Learned estimates of DFT results for real and hypothetical materials (not first-principles results).

According to ML-DFT-r2SCAN, the CoPd5(11-21) surface [P-62m, #189] has a WF of 5.0 eV.
According to ML-DFT-r2SCAN, the (001) surface of Th2Re2Ga2C [C2/m] has a WF of 3.3 eV.